Q: What does ML-DFT-r2SCAN give for AlLa2Ge (space group Amm2)?
A: The universal anisotropy index A^U is 0.47.

Task: estimate the ML-DFT-r2SCAN result for NiTbSi (space group Pnma).
Answer: interband contribution to ε2 at 3 eV 11.5